These calculated values have been blurred a little, so none is exact.

Method: approximate DFT-r2SCAN; property: migration barrier ΔE_m in all three dimensions (upper limit); structure: Sb hopping between interstitial positions in monoclinic ZrO₂ (net charge +5) (remark: r2SCAN's barrier changed by -0.31 eV from the smaller supercell to the larger, so it may not be converged in the cell's size); value: about 2.68 eV.
In the approximate DFT-r2SCAN description of Ga hopping between interstitial positions in wurtzite BeO (singly positive), the migration barrier ΔE_m in all three dimensions (upper limit) is about 2.24 eV.
Turning to Pt hopping between interstitial positions in α-quartz GeO₂ (doubly positive), the approximate DFT-r2SCAN migration barrier ΔE_m in all three dimensions (upper limit) amounts to about 1.33 eV.
With the approximate DFT-r2SCAN functional, the migration barrier ΔE_m in all three dimensions (upper limit) for Be migration by the interstitial mechanism in HfZrO4 (Pc, ordered ferroelectric, charge +2) works out to about 2.72 eV.
The approximate DFT-r2SCAN prediction for the migration barrier ΔE_m in all three dimensions (upper limit) of Sb hopping between interstitial positions in tetragonal SnO (singly positive) is about 1.38 eV.
For reference, the approximate DFT-r2SCAN upper-bound estimate of the (1 0 0) in-plane migration energy barrier for Sb hopping between interstitial positions in β-Ga₂O₃ (triply positive) is about 1.56 eV.
The approximate DFT-r2SCAN value of the upper-bound estimate of the (2 0 -1) in-plane migration energy barrier for vanadium migration by the interstitial mechanism in Al2O3 (C2/m, θ-phase, charge +2, unpaired electrons: 3) (remark: r2SCAN's barrier changed by +0.36 eV from the smaller supercell to the larger, so it may not be converged in the cell's size; By the program's test, r2SCAN's top is a crossing of two electronic states, and not a smooth saddle) is about 2.39 eV.
Approximate DFT-r2SCAN puts the migration barrier ΔE_m in all three dimensions (upper limit) for F migration by the interstitial mechanism in Ru (P63/mmc, hcp) at 0.6 eV.
The approximate DFT-r2SCAN result for the migration barrier ΔE_m in all three dimensions (upper limit) of V(Ge)-mediated Y(Ge) diffusion in rutile GeO₂ (net charge -5) (remark: The guest and the vacancy have formal charges of one sign, so they may repel, and be kept together only by the definition) is about 3.1 eV.
Applied to Sb hopping between interstitial positions in ordered crystalline InGaZnO₄ (net charge +5) (remark: In r2SCAN a form with the displaced host atom further from the guest, or the host further rearranged, lies up to 0.8 eV below the lowest compact form; The lowest form's or the saddle's largest moves, in the smaller cell and then in HSE06, add up to over 0.8 Å, so HSE06's value is less sure), approximate DFT-r2SCAN gives the upper-bound estimate of the (0 0 1) in-plane migration energy barrier as about 2.46 eV.
For a system consisting of Al hopping between interstitial positions in rutile TiO₂ (triply positive), the approximate DFT-r2SCAN migration barrier ΔE_m in all three dimensions (upper limit) is 1.31 eV.
We report the approximate DFT-r2SCAN migration barrier ΔE_m in all three dimensions (upper limit) for B hopping between interstitial positions in AlN (singly negative, unpaired electrons: 2) (remark: If the spin changes on the way, to 0 unpaired electrons, the barrier in r2SCAN could be as low as 0.70 eV; In HSE06 the form with 0 unpaired electrons is 0.08 eV lower, and its own barrier is 0.64 eV) as about 2.45 eV.
At the approximate DFT-r2SCAN level, the migration barrier ΔE_m in all three dimensions (upper limit) for P hopping between interstitial positions in GaN (singly negative) (remark: In r2SCAN a form with the displaced host atom further from the guest, or the host further rearranged, lies up to 0.5 eV below the lowest compact form) is about 1.71 eV.
The predicted migration barrier ΔE_m in all three dimensions (upper limit) for Ti hopping between interstitial positions in α-quartz GeO₂ (net charge +4), using approximate DFT-r2SCAN, is about 1.55 eV.
